Source of all values: a machine-learned model estimating the named method's output, not calculations or measurements. Some random noise has been added.

For reference, the surrogate r2SCAN+rVV10 relaxed work of separation (cost per unit area of detaching the film, with the impurity on the more favourable face) for an interface holding 4.2 F atoms per square nanometre between CuZn(110) and Mg-ended cubic perovskite-type KMgF3(001) (remark: this method failed a lab check: a work of adhesion's change between two substrates) is 0.54 J/m2.
[surrogate HSE06] The neutral complex binding energy for P substituting for O and C substituting for O in adjacent positions in the θ-Al2O3 lattice is about 1.36 eV.
When the Zn_i defect at the junction of Mo3Si (A15) and Si(111) (remark: an idealized interface) is treated with surrogate r2SCAN, the dopant segregation energy (best interface site relative to the semiconductor interior, negative if the interface is preferred) is -1.19 eV.
With exchange and correlation described by surrogate r2SCAN, the film-substrate work of separation (including relaxation, with the impurity remaining on the surface where it is more stable) for an overlayer of Pb(111) on Si-ended caesium chloride-type RuSi(111) with 1.22 ML of S at the buried interface (remark: not checked against measurements) is 0.6 J/m².
